ML estimates for possibly hypothetical materials (not simulated directly):

[ML-r2SCAN] CaAu₂Si₂ (#129): interband ε2 (0.5 eV) = 50
[ML-r2SCAN] Ti₈Hf₄O₃ (#12): interband ε2 (0.5 eV) = 58
[ML-r2SCAN] CaPtSb (P-6m2): interband ε2 (0.5 eV) = 7.9
[ML-r2SCAN] TiZn₃Cu₁₁Bi₃ (#15): interband ε2 (0.5 eV) = 101
[ML-r2SCAN] Fe₃F (#225): interband ε2 (0.5 eV) = 28.1
[ML-r2SCAN] Ti3SnO (P4/mbm): interband ε2 (0.5 eV) = 62
[ML-r2SCAN+rVV10] WAuTe₂ (#12): interband ε2 (0.5 eV) = 12.7
[ML-r2SCAN] CuAs₂ (#62): interband ε2 (0.5 eV) = 23.5
[ML-r2SCAN] Cu₆Au₂Ge (#113): interband ε2 (0.5 eV) = 122
[ML-r2SCAN] PdAu4In (C2/m): interband ε2 (0.5 eV) = 66
[ML-r2SCAN] La4Ru7As6 (Im-3m): interband ε2 (0.5 eV) = 44.5
[ML-r2SCAN] Ta₇PtB₈ (#47): interband ε2 (0.5 eV) = 74
[ML-r2SCAN] Rh5Ir (Cmmm): interband ε2 (0.5 eV) = 127
[ML-r2SCAN+rVV10] Sc₃ZrP₄ (#65): interband ε2 (0.5 eV) = 4.53
[ML-r2SCAN] Ni₂InSe₃ (#164): interband ε2 (0.5 eV) = 49
[ML-r2SCAN] Pd₆InSn (#139): interband ε2 (0.5 eV) = 49
[ML-r2SCAN+rVV10] Eu₂Te₅ (#160): interband ε2 (0.5 eV) = 44.8
[ML-r2SCAN] MoVSi (#62): interband ε2 (0.5 eV) = 80
[ML-r2SCAN+rVV10] Ca3DySe4 (Cmmm): interband ε2 (0.5 eV) = 0.49
[ML-r2SCAN] Sr₈Mg₂Pb (#44): interband ε2 (0.5 eV) = 56
[ML-r2SCAN] La₅MnSn₄Bi₃ (#63): interband ε2 (0.5 eV) = 39.8
[ML-r2SCAN] Ir₂SnBi (#60): interband ε2 (0.5 eV) = 42.0
[ML-r2SCAN] Al8Fe29 (P4/mbm): interband ε2 (0.5 eV) = 81
[ML-r2SCAN+rVV10] Sc₆Sn₄TeSe₂S₃ (#194): interband ε2 (0.5 eV) = 31.8